Cs5GeO3(NH)(NH2) (space group P-1), interstitial O
functional: ML-r2SCAN with HSE06 band edges
remark: further charges may be stable
E(0/-) - E_VBM: 1.7 eV

Be3GePN5 (space group C2), Be vacancy
functional: ML-HSE
remark: further charges may be stable
E(0/-) - E_VBM: 1.1 eV